crystal & method & remark & work of separation per unit area [J/m^2] \\
\hline
K2PtCl6 (111) on TaSb2 (20-1) & ML-r²SCAN+rVV10 & this method failed a lab check & 0.35 \\